Values estimated by a neural network for materials that may not exist.

[ML-r²SCAN] K3ScY2O6 [C2/m]: density-of-states mass md* for holes = 5.6 m0
[ML-r²SCAN] TaO(SbO4) [P4/n]: density-of-states mass md* for holes = 10.1 m0
[ML-r²SCAN] CaCr₂Ge₂MnN₈Sc₂ [I-4, no. 82]: density-of-states mass md* for holes = 4.5 m0
[ML-r²SCAN] Ca₃Ge₂P₄ [P2₁/c, no. 14]: density-of-states mass md* for holes = 0.85 m0
[ML-r²SCAN+rVV10] Cl₁₁Cs₂NO₂ [C2/c, no. 15]: density-of-states mass md* for holes = 10.1 m0
[ML-r²SCAN+rVV10] Br₂Fe₂S [P-1, no. 2]: density-of-states mass md* for holes = 8.3 m0
[ML-r²SCAN+U+rVV10] As₄FeH₁₀O₁₆ [P-1, no. 2]: density-of-states mass md* for holes = 17.0 m0
[ML-r²SCAN] Fr2Rb3IO6 [C2/m]: density-of-states mass md* for holes = 13.1 m0
[ML-r²SCAN] AgS₂Sb [Cc, no. 9]: density-of-states mass md* for holes = 1.52 m0
[ML-r²SCAN] CsSeO3F [P21/c]: density-of-states mass md* for holes = 20.3 m0
[ML-r²SCAN+rVV10] Ag₉AlS₆ [P6₃22, no. 182]: density-of-states mass md* for holes = 3.14 m0
[ML-r²SCAN] S₁₆Sc₂Tm₆V₂Zn [P6₃22, no. 182]: density-of-states mass md* for holes = 4.0 m0
[ML-r²SCAN+rVV10] C30H22Cl2CuP2O12 [P-1]: density-of-states mass md* for holes = 8.7 m0
[ML-r²SCAN] HfMg₂S₄ [Pbam, no. 55]: density-of-states mass md* for holes = 1.31 m0
[ML-r²SCAN+rVV10] Cs2PdPt2Te4 [Fmmm]: density-of-states mass md* for holes = 1.45 m0
[ML-r²SCAN+U+rVV10] MnH10P4O16 [P-4]: density-of-states mass md* for holes = 15.7 m0
[ML-r²SCAN] Br₂H₄RbTa [P4₂/mcm, no. 132]: density-of-states mass md* for holes = 2.24 m0
[ML-r²SCAN+rVV10] C₄F₁₂N₂O₈S₄Zn [P2₁/c, no. 14]: density-of-states mass md* for holes = 13.1 m0
[ML-r²SCAN+rVV10] AgRbSc₃Te₁₂ThY₃ [P2, no. 3]: density-of-states mass md* for holes = 1.04 m0
[ML-r²SCAN] AlLi₅S₄ [P2₁/m, no. 11]: density-of-states mass md* for holes = 2.08 m0
[ML-r²SCAN] CaMgO₈Ta₂ [C2/m, no. 12]: density-of-states mass md* for holes = 4.3 m0
[ML-r²SCAN+rVV10] H₇C₅N₂ [C2/m, no. 12]: density-of-states mass md* for holes = 5.7 m0
[ML-r²SCAN+rVV10] H₂₅Mo₈N₁₅O₅Se₁₂ [P2, no. 3]: density-of-states mass md* for holes = 5.5 m0
[ML-r²SCAN+U] BrFe₉H₄O₁₅ [P1, no. 1]: density-of-states mass md* for holes = 6.6 m0
[ML-r²SCAN+U] Sn3SrF9 [Cc]: density-of-states mass md* for holes = 7.3 m0
[ML-r²SCAN] Cu₂FH₃O₃ [Pnma, no. 62]: density-of-states mass md* for holes = 7.5 m0
[ML-r²SCAN] Ag₅F₁₂V₂ [C2/m, no. 12]: density-of-states mass md* for holes = 8.2 m0
[ML-r²SCAN+rVV10] C₂₀H₂₀Li₂VN₄Se₂ [P-1, no. 2]: density-of-states mass md* for holes = 12.7 m0
[ML-r²SCAN] In₂Ni₂O₅ [Cc, no. 9]: density-of-states mass md* for holes = 7.0 m0
[ML-r²SCAN+rVV10] As₂K₂Rb₂Zn [R-3m, no. 166]: density-of-states mass md* for holes = 5.6 m0
[ML-r²SCAN] F₈Mg₂SrZn [C2/m, no. 12]: density-of-states mass md* for holes = 10.6 m0
[ML-r²SCAN+rVV10] RhS₆Sb₃ [P2₁/m, no. 11]: density-of-states mass md* for holes = 1.64 m0